{"formula": "Cd₀.₅₆₂₅Zn₀.₄₃₇₅Se/Ga₀.₈₇₅In₀.₁₂₅P heterojunction, (110) orientation, at the in-plane lattice constant of Ge", "xc": "ML-HSE06 with spin–orbit coupling", "remark": "this method failed a lab check", "valence band lineup (Zn₀.₄₃₇₅Cd₀.₅₆₂₅Se measured from In₀.₁₂₅Ga₀.₈₇₅P) [eV]": -0.30}
{"formula": "GaSb₀.₅₆₂₅As₀.₄₃₇₅/In₀.₅₆₂₅Al₀.₄₃₇₅As₀.₆₂₅P₀.₃₇₅ heterojunction, (001) orientation, at the in-plane lattice constant of AlAs₀.₇₅Sb₀.₂₅", "xc": "ML-HSE06 with spin–orbit coupling", "remark": "this method failed a lab check", "valence band lineup (GaAs₀.₄₃₇₅Sb₀.₅₆₂₅ measured from In₀.₅₆₂₅Al₀.₄₃₇₅As₀.₆₂₅P₀.₃₇₅) [eV]": 0.92}
{"formula": "InAs/ZnSe on In0.4375Ga0.5625As(001)", "xc": "ML-HSE06 with spin–orbit coupling", "remark": "this method failed a lab check", "valence band lineup (InAs measured from ZnSe) [eV]": 0.92}
{"formula": "Ga₀.₅In₀.₅P/AlSb₀.₂₅As₀.₇₅ heterojunction, (001) orientation, at the in-plane lattice constant of GaAs", "xc": "ML-HSE06 with spin–orbit coupling", "remark": "this method failed a lab check", "valence band lineup (In₀.₅Ga₀.₅P measured from AlAs₀.₇₅Sb₀.₂₅) [eV]": -0.43}